Predictions of a model fitted to DFT for materials that may not exist (not simulated directly)

a tetragonal Ni3P(110)/tetragonal PbF4(001) junction was studied in ML-r2SCAN+rVV10 (remark: this method failed a lab check), where its ideal work of separation equals 1.78 J/m^2.
a rhombohedral MoS2(0001)/monoclinic Ga2O3(100) junction was studied in ML-r2SCAN+rVV10 (remark: this method failed a lab check), where its ideal work of separation equals 0.39 J/m^2.
a cubic AgCl(100)/β-TeO3(01-12) junction, fit 2 was studied in ML-r2SCAN+rVV10 (remark: this method failed a lab check), where its ideal work of separation equals 0.91 J/m^2.
Within ML-r2SCAN+rVV10, a rhombohedral Sr2NBr(10-14)/tetragonal Sr4As2O(001) junction (remark: this method failed a lab check) is found to have an ideal work of separation of 0.75 J/m^2.
Within ML-r2SCAN+rVV10, a wurtz-stannite Cu2HgSiSe4(010)/rock-salt NaI(100) junction (remark: this method failed a lab check) is found to have an ideal work of separation of 0.23 J/m^2.
a tetragonal CuAl2(101)/orthorhombic RuP2(101) junction was studied in ML-r2SCAN+rVV10 (remark: this method failed a lab check), where its ideal work of separation equals 2.76 J/m^2.
an orthorhombic BaTiO3(100)/monoclinic SrBi2O4(100) junction, fit 2 was studied in ML-r2SCAN+rVV10 (remark: this method failed a lab check), where its ideal work of separation equals 0.80 J/m^2.
Within ML-r2SCAN+rVV10, I4/mmm In(101) on Pnma Ni2Ge(101), fit 3 (remark: this method failed a lab check) is found to have an ideal work of separation of 2.23 J/m^2.